Crystal	Symmetry	Case	Functional	Remark	Result
a-ZrO2 with a crystalline Ni3Al overlayer	-	-	ML-DFT-r2SCAN	a learned potential made the glass; this method failed a lab check	effective gate work function φm,eff 4.25 eV
Sr2XeF8	P4/mnc	diffusion of interstitial Xe, ion charge: 2, path: the easiest	ML-r²SCAN+rVV10 on a learned potential's paths	-	diffusion barrier 0.59 eV
B6H20I4P2O2Pb	P2_1/c	-	ML-r²SCAN+rVV10	-	effective mass of holes 1.07 m0
ordered Al0.5Ga0.5As	P-4m2	(112) face	an ML model of the study of adsorption in HSE06+D4 (starting from r²SCAN's structures)	-	adsorption energy E_ads of OH calculated using HSE06 with the D4 dispersion correction -0.22 eV
β-Zr2N2S (0001)/monoclinic Ga2O3 (100) interface	-	-	ML-r²SCAN+rVV10 with HSE06 band edges	-	hole barrier from Zr2N2S into Ga2O3 2.48 eV
Zr6F3O2	I-43m	O vacancy diffusion, path: the easiest	ML-r²SCAN on a learned potential's paths	-	diffusion barrier 2.16 eV
GaN (10-10) with an YNi overlayer	-	-	ML-DFT-r2SCAN	-	specific interfacial energy -0.36 J/m²
Sc3BiTe6	P2/m	-	ML-HSE06+D3	-	formation energy -1.09 eV per atom
amorphous 52.5B2O3-16.9Al2O3-20.3MgO-10.2SiO2 (mol%)	-	-	ML-r²SCAN+rVV10	a learned potential made the glass	elastic modulus 55 GPa
Co9Ti6Sb5	P4_1	-	ML-DFT-PBEsol	-	modulus of rigidity (G) 76 GPa
MgGa2GeMo2O10	I-4	-	ML-DFT-r2SCAN	-	conduction-band effective mass 4.7 m0
CaYCuNi2	P-3m1	-	ML-DFT-r2SCAN	-	formation energy -0.17 eV per atom